Estimates for ideal, clean interfaces

formula & method & remark & work of interfacial separation [J m-2] \\
\hline
hexagonal technetium(101̄1)/orthorhombic cadmium diphosphide (100) & surrogate r2SCAN+rVV10 & this method failed a lab check: work of separation & 2.97 \\